A fitted model's guesses for known or invented materials.

ML-r²SCAN run on Rb3Gd(BO3)2 (space group P-3m1, No. 164) finished: optical permittivity ε_opt = 2.79
ML-r²SCAN and r²SCAN+rVV10 run on LaAsP (space group P21/c, No. 14) finished: optical permittivity ε_opt = 14.4
ML-HSE run on Ba2NbO3N (space group P-4m2, No. 115) finished: optical permittivity ε_opt = 4.89
ML-r²SCAN run on Ag2HoGaS4 (silver holmium gallium sulfide) (space group I-4, No. 82) finished: optical permittivity ε_opt = 6.05
ML-r²SCAN run on Ge2S3 (space group P21/c, No. 14) finished: optical dielectric constant calculated with r2SCAN = 6.04
ML-r²SCAN and HSE06 run on Ni2V2O7 (nickel vanadium oxide) (space group C2/c, No. 15) finished: optical permittivity ε_opt = 4.23
ML-r²SCAN and HSE06 run on Cu2ScO4 (copper scandium oxide) (space group C2/c, No. 15) finished: optical permittivity ε_opt = 6.63
ML-HSE run on Cd3As4P3S7 (space group Imm2, No. 44) finished: optical permittivity ε_opt = 6.20
ML-r²SCAN run on Ba2BiZn2TaO8 (space group P4/mmm, No. 123) finished: optical permittivity ε_opt = 5.32
ML-HSE06, on the structure from r²SCAN+rVV10 run on TeSO4 (space group P21, No. 4) finished: optical dielectric constant ε∞ calculated with HSE06 = 3.86
ML-r²SCANh run on LaTiVO6 (lanthanum titanium vanadium oxide) (space group P1, No. 1) finished: optical permittivity ε_opt = 4.42
ML-r²SCAN run on MgAlInSe4 (space group I-4) finished: optical dielectric constant calculated with r2SCAN = 5.44
ML-HSE run on SrB2O4 (space group Pccn, No. 56) finished: optical permittivity ε_opt = 2.62
ML-r²SCAN+U and PBEsol+U run on Zn2GaV3O11 (zinc gallium vanadium oxide) (space group P-1, No. 2) finished: optical permittivity ε_opt = 4.94
ML-r²SCAN run on AlSbO4 (space group I41md, No. 109) finished: optical dielectric constant calculated with r2SCAN = 3.71
ML-HSE run on CdAl2O4 (cadmium aluminum oxide) (space group P-1, No. 2) finished: optical permittivity ε_opt = 3.12